ML-r2SCAN gives TiSeO₄·H₂O (C2/c) an average electron effective mass of 3.6 m₀.

ML-r2SCAN+rVV10 predicts that USb₂O₆ (C2/m) (temp. 300 K) has a kL (no isotope scattering) of 5.6 W/(m K).

ML-r2SCAN+U and HSE06 gives CuScTeO6 (P42nm) an εs of 16.3.

ML-r2SCAN gives Zn₂Mn₃O₈ (Pmn2₁) (remark: without LO-TO splitting) a highest-frequency Γ mode without LO–TO splitting of 723 cm^-1.

an ML model of a dielectric-dependent hybrid + spin-orbit coupling gives the interface of β-Ga₂O₃ with β-(Al₀.₆₂₅Ga₀.₃₇₅)₂O₃ on β-Al₀.₅Ga₁.₅O₃(2̄01) (remark: this method failed a lab check) a conduction-band edge of the second layer above that of the first layer of 1.06 eV.

ML-r2SCAN predicts that Ge₂S₄F (Pc) has an estimated electronic band gap of 2.21 eV.

ML-r2SCAN+rVV10 predicts that Mn₄OsI₆O₅ (P2₁/c) (temp. 300 K) has a kL (no isotope scattering) of 1.19 W/(m K).

ML-r2SCAN gives AlInPt₂O₂F₁₀ (P321) an average electron effective mass of 4.8 m₀.

ML-HSE06 + spin-orbit coupling predicts that GaAs/Zn0.5Mg0.5S0.875Se0.125 on GaP(110) (remark: this method failed a lab check) has a conduction-band edge of the second layer above that of the first layer of 0.22 eV.

ML-r2SCAN with HSE06 band edges predicts that the hydrogen self-interstitial in Hg(HF)(SbF₆)₂ (P2₁/c) (growth conditions most conducive to defect formation) (remark: further charges may be stable) has a formation energy (EF = Eg/2) of -0.29 eV.

ML-DD-RSH-CAM predicts that a phosphorus monovacancy in ordered Ga₀.₅Al₀.₅P (P4̄m2) (remark: further charges may be stable) has a trap level Et − Ev (+1/0) of 1.59 eV.

ML-r2SCAN predicts that scandium dissolved at low concentration in Rh has an enthalpy of solution from the pure element of -2.36 eV.

ML-RPBE predicts that the (100) surface of Zr3PTe3 (P21/m) has a nitrogen adsorption energy calculated with the RPBE functional of 0.44 eV.

ML-r2SCAN+rVV10 predicts that SrNb₄Cu₅Se₁₁ (Cmcm) has a compression modulus of 68 GPa.

an ML model of a dielectric-dependent hybrid + spin-orbit coupling gives the interface of Sr₀.₅Pb₀.₅SnO₃ with Ba₀.₅Sr₀.₅HfO₃ on Ba₀.₅Sr₀.₅Zr₀.₇₅Sn₀.₂₅O₃(001) (remark: this method failed a lab check) a valence-band edge of the first layer above that of the second layer of 0.75 eV.

ML-r2SCAN+rVV10 gives non-crystalline Al₂O₃-SrO-BaO-HfO₂ (molar ratio 41.8:21.3:21.3:15.6) (remark: a learned potential made the glass) a formation energy of -3.33 eV per atom.

ML-r2SCAN predicts that the (011̄2) surface plane of LiCoF₆ (R3̄) has an IP of 9.44 eV.

ML-r2SCAN+D3 gives non-crystalline S₄₂As₃₃Sb₁₅Se₁₀ (remark: a learned potential made the glass) a formation energy of -0.08 eV per atom.

ML-r2SCAN+rVV10 with HSE06 band edges gives monolayer InSe on TaC(100) (remark: this method failed a lab check) an n-type Schottky barrier of -0.01 eV.

ML-r2SCAN+rVV10 with HSE06 band edges gives SnWO₄(010) deposited on CaO(100) a valence-band edge of the film above that of the substrate of 0.66 eV.

ML-r2SCAN+rVV10 predicts that Sr3Pt (P21/c) has an estimated electronic band gap of 0.00 eV.

ML-DD-RSH-CAM predicts that a substitutional zinc impurity at the germanium site in BaGeTeO₆ (P6̄c2) (remark: further charges may be stable) has an acceptor ionization energy (0/-1) of 2.96 eV.

ML-r2SCAN predicts that Hf₂ZnGa₅O₁₂ (Pc) has a shear modulus μ of 74 GPa.

ML-r2SCAN with hybrid band edges gives the interface between a-Ga₀.₅Zr₀.₅O₁.₀₇N₀.₄₆ and GaN (remark: a learned potential made the glass; this method failed a lab check) a conduction-band edge of the insulator above that of the semiconductor of 0.86 eV.

ML-r2SCAN+rVV10 with HSE06 band edges gives 1L-SnO on a NiAl(110) electrode (remark: this method failed a lab check) an n-type Schottky barrier of 1.41 eV.

ML-r2SCAN+rVV10 gives a stack of two ScAsS₄ monolayers (remark: this method failed a lab check) a work of adhesion of 0.239 J/m2.

ML-r2SCAN+U predicts that Ba₂ZrSnO₆ (P4/mmm) has an effective mass (holes) of 1.96 m₀.

ML-r2SCANh predicts that SrAl₂O₄ (P2₁/m) has an εs of 9.7.

ML-HSE06 predicts that (NH4)2MnF6 (P-1) has an estimated electronic band gap of 4.80 eV.

ML-r2SCAN predicts that Li₂Sc₇O₂N₆F (P6₃/m) has a compression modulus of 158 GPa.

ML-HSE06 gives N on Se's site in Bi2Se3 (P63mc) (remark: further charges may be stable) an acceptor ionization energy (0/-1) of 0.09 eV.

ML-HSE06 predicts that the (101) surface plane of Pr₂NBr₂Cl (Ibam) (from the bulk band edges) (remark: 4f levels left out) has an IP of 6.34 eV.